ScY on amorphous ZrO2 with 2 O/nm² between them | ML-r²SCAN (remark: a learned potential made the glass; this method failed a lab check) | effective work function: 3.50 eV